Estimated by a model fitted to DFT

[surrogate r2SCAN+rVV10] tetragonal PbTiO3(100) grown on Cu2CdSnS4(001): work of separation = 0.84 J/m²
[surrogate r2SCAN+rVV10] CuZn(110) on top of MoN(0001) (remark: this method has passed no lab check, and failed one on pairs that react): work of separation = 2.37 J/m²
[surrogate r2SCAN+rVV10] P42/mnm ZnSb2O6(100) on Pnma Mg2SiO4(100): work of separation = 1.75 J/m²
[surrogate r2SCAN+rVV10] Ni2Ge(101) grown on TiGe2(010): work of separation = 2.78 J/m²
[surrogate r2SCAN+rVV10] PtCoO2(0001) grown on SrCl2(110) (remark: this method failed a lab check: work of separation): work of separation = 1.41 J/m²
[surrogate r2SCAN+rVV10] V2GaC(0001) grown on AgAlS2(103) (remark: this method failed a lab check: work of separation): work of separation = 2.84 J/m²
[surrogate r2SCAN+rVV10] In4Se3(010) grown on Sr3Sn2O7(100): work of separation = 0.43 J/m²
[surrogate r2SCAN+rVV10] CdBr2(0001) grown on CaMg2Sb2(0001): work of separation = 0.25 J/m²
[surrogate r2SCAN+rVV10] Cmcm BaPd(010) on I4/mmm VNi3(001): work of separation = 1.85 J/m²
[surrogate r2SCAN+rVV10] WN(10-12) grown on ThTe(110): work of separation = 2.92 J/m²
[surrogate r2SCAN+rVV10] Ir3Si4(100) grown on MoO3(100) (remark: this method failed a lab check: work of separation): work of separation = 1.96 J/m²
[surrogate r2SCAN+rVV10] Pm-3m VTc(111) on P-3m1 SrZn2P2(0001) (remark: this method failed a lab check: work of separation): work of separation = 3.27 J/m²
[surrogate r2SCAN+rVV10] Nb4N5(100) grown on BaHI(001) (remark: this method failed a lab check: work of separation): work of separation = 0.4 J/m²
[surrogate r2SCAN+rVV10] BaZnO2(0001) grown on MgAl2Se4(0001): work of separation = 0.22 J/m²
[surrogate r2SCAN+rVV10] Os(0001) on VSi-ended V3Si(001) (A15 structure) (remark: this method has passed no lab check, and failed one on pairs that react): work of separation = 5.91 J/m²
[surrogate r2SCAN+rVV10] tetragonal MoO2(001) grown on TiSi2(010) (Cmcm): work of separation = 3.69 J/m²
[surrogate r2SCAN+rVV10] P4/mmm MnPd(001) on Fd-3m Pd13Te3(100): work of separation = 3.54 J/m²
[surrogate r2SCAN+rVV10] Y2BiO2(103) grown on BaTe3(101) (remark: this method failed a lab check: work of separation): work of separation = 0.84 J/m²
[surrogate r2SCAN+rVV10] Zn(0001) grown on TmOI(001) (remark: this method failed a lab check: work of separation): work of separation = 0.35 J/m²
[surrogate r2SCAN+rVV10] Pm-3m YPd3(110) on I4/mcm W5Si3(100): work of separation = 3.27 J/m²
[surrogate r2SCAN+rVV10] LaOS(201) grown on As2SO6(001): work of separation = 0.49 J/m²
[surrogate r2SCAN+rVV10] VIr3(100) grown on Cu3Au(111): work of separation = 4.25 J/m²
[surrogate r2SCAN+rVV10] β-Co(110) grown on Ca2SiO4(100) (remark: this method failed a lab check: work of separation): work of separation = 1.17 J/m²
[surrogate r2SCAN+rVV10] hexagonal Co(0001) grown on FeCo(110): work of separation = 4.89 J/m²
[surrogate r2SCAN+rVV10] Ti(0001) grown on PtGe2(110): work of separation = 3.46 J/m²
[surrogate r2SCAN+rVV10] P42/mnm SnO2(110) on R-3m SrCN2(01-12): work of separation = 1.09 J/m²
[surrogate r2SCAN+rVV10] Cr2AlC(0001) grown on CuAl(10-1): work of separation = 4.03 J/m²
[surrogate r2SCAN+rVV10] Co2FeSi(110) grown on K2SnCl6(110) (remark: this method failed a lab check: work of separation): work of separation = 0.98 J/m²
[surrogate r2SCAN+rVV10] Nb4O5(201) grown on SrZnO2(100) (remark: this method failed a lab check: work of separation): work of separation = 1.39 J/m²
[surrogate r2SCAN+rVV10] Pb(111) on top of YVO4(100) (remark: this method failed a lab check: a work of adhesion's change between two substrates): work of separation = 0.44 J/m²
[surrogate r2SCAN+rVV10] wurtzite CuI(10-10) grown on Li2O(111): work of separation = 0.21 J/m²
[surrogate r2SCAN+rVV10] KAuO2(001) grown on AlGaN2(010) [wurtzite (10-10)]: work of separation = 0.39 J/m²